Estimates for ideal, clean interfaces

compound; theory; remark; result
tetragonal Hf3Te2(001) on top of orthorhombic RuAs2(010); ML-r2SCAN+rVV10; this method failed a lab check: work of separation; ideal work of separation (W_sep) 0.4 J/m²
CuPd(110) coating on Sc-terminated aluminium diboride-type ScB2(0001); ML-r2SCAN+rVV10; this method has passed no lab check, and failed one on pairs that react; separation work 4.1 J/m²
hexagonal HfB2(11-20) on top of orthorhombic PtSi(011); ML-r2SCAN+rVV10; -; ideal work of separation (W_sep) 3.9 J/m²
Pm-3n Mo3Si(110) on Imma BaPbO3(001); ML-r2SCAN+rVV10; this method failed a lab check: work of separation; ideal work of separation (W_sep) 4.3 J/m²
cubic TaN(100) on top of rhombohedral GeSb2Te4(0001); ML-r2SCAN+rVV10; this method failed a lab check: work of separation; ideal work of separation (W_sep) 0.9 J/m²
cubic CdS(110) on top of cubic Y3Al5O12(110); ML-r2SCAN+rVV10; -; ideal work of separation (W_sep) 1.3 J/m²
monoclinic HfZrO4(001) [ferroelectric hafnia (100)] on top of tetragonal SrO2(001); ML-r2SCAN+rVV10; -; ideal work of separation (W_sep) 1.1 J/m²
Rh(001) coating on C49-type HfSi2(111); ML-r2SCAN+rVV10; this method has passed no lab check, and failed one on pairs that react; separation work 5.1 J/m²
P63/mmc Hf(0001) on Fd-3m YNi2(110); ML-r2SCAN+rVV10; -; ideal work of separation (W_sep) 4 J/m²
Pm-3m YPd3(100) on Fm-3m NaBr(100); ML-r2SCAN+rVV10; this method failed a lab check: work of separation; ideal work of separation (W_sep) 0.9 J/m²
TiSi2(010) [Cmcm] on top of orthorhombic CaTi2O4(001); ML-r2SCAN+rVV10; -; ideal work of separation (W_sep) 2 J/m²
cubic ScPt3(111) on top of hexagonal LaCu2(10-10); ML-r2SCAN+rVV10; -; ideal work of separation (W_sep) 3.3 J/m²